Estimates, from a fitted model

# ML-estimated thermal conductivity [W/(m K)]; ML-estimated atomic volume [Å³]; ML-estimated enthalpy of formation from the elements [eV atom⁻¹]; ML-estimated polycrystalline shear modulus [GPa]; ML-estimated highest optical phonon frequency [cm-1]
Sr0.2Bi2B4Ni0.8O10: 1.9 10.99 -2.13 48 1395
cesium tetragermanate (Cs2Ge4O9): 2.6 15.53 -2.04 39 942
S0.34Ge0.66: 4.5 21.1 -0.24 23 325
HoBiSe2O: 1.4 22.8 -1.75 30 417
KAgGa2Se4: 0.78 26.6 -0.80 13 275
Rb2ZnH6P2O8: 0.9 12.69 -1.69 13 2606
sodium iron fluoride (Na2Fe3F9): 2.6 12.51 -2.69 28 505
LaSeBr: 1.0 29.6 -2.32 21 204
molybdenum cobalt sulfide (MoCoS): 4.2 13.32 -0.48 80 409
SmTeF: 2.5 22.3 -2.84 36 282
N3.2As0.8: 7.2 14.78 0.70 14 1864
lithium nickel fluoride (LiNiF3) (Pm-3m): 4.6 10.06 -2.61 46 546
LiBiSeO: 1.1 18.09 -1.19 27 507
germanium(II) oxide (GeO): 6.4 15.04 -1.41 33 571
intermetallic Ce3Cu3Bi4: 1.9 24.9 -0.69 40 189
Eu3GaAs3: 1.4 27.4 -1.22 30 220
Sn2Bi2O7: 2.9 13.36 -1.66 78 728
zinc mercury telluride (Zn0.6Hg0.4Te): 1.1 30.0 -0.40 19 189
lanthanum iron manganese oxide (LaFe0.2Mn0.8O3): 3.4 12.11 -2.93 65 640
intermetallic Al0.2Rh0.8: 31 13.79 -0.38 100 290
AgAuSb2Cl14: 0.8 28.4 -0.67 5.2 405
yttrium scandium nitride (Y0.95Sc0.05N) (Fm-3m): 9 14.37 -1.95 130 355
calcium bismuth sulfide (Ca2Bi2S5): 1.1 25.1 -1.23 24 293
SrGeS3: 1.2 24.5 -1.31 19 441
P4/nmm NaBiSO: 1.2 19.45 -1.15 25 487
cesium silver selenide (CsAg7Se4): 0.21 23.5 -0.33 13 205
potassium magnesium chloride (K3Mg2Cl7): 1.6 25.4 -2.28 14 322
zirconium molybdenum phosphide (ZrMoP) (Pnma): 14 15.86 -1.05 120 405
Rb3Bi2I6F3: 0.31 35.6 -1.49 8 297
titanium rhodium phosphide (TiRh2P12): 9 15.57 -0.51 90 510
Nb0.08Ta1.92ZnO6: 3.1 11.40 -2.80 80 893
Co0.37CuSn1.63S4: 1.1 20.2 -0.52 29 357